Learned estimates of DFT results for real and hypothetical materials (not simulated directly):

With ML-HSE06 + SOC, we obtain for the InGaSb (In fraction 0.1875)/InAsSb (Sb fraction 0.1875) heterojunction grown on AlP₀.₂₅Sb₀.₇₅(001) (remark: this method failed a lab check) a valence-band edge of In₀.₁₈₇₅Ga₀.₈₁₂₅Sb above that of InAs₀.₈₁₂₅Sb₀.₁₈₇₅ of 0.49 eV.
Calculations on the cubic La(111)/Bi₂Se₃(0001) interface with ML-r2SCAN+rVV10 with HSE06 band edges (remark: this method failed a lab check) yield a φ_Bn of -0.59 eV.
Calculations on CuPd(110) on YF3(010) (β-YF3 structure) with ML-r2SCAN+rVV10 with HSE06 band edges yield a φ_Bn of 4.15 eV.
With ML-r2SCAN+rVV10 with HSE06 band edges, we obtain for CaTiO₃(100) covered by Zn(0001) a φ_Bn of 0.19 eV.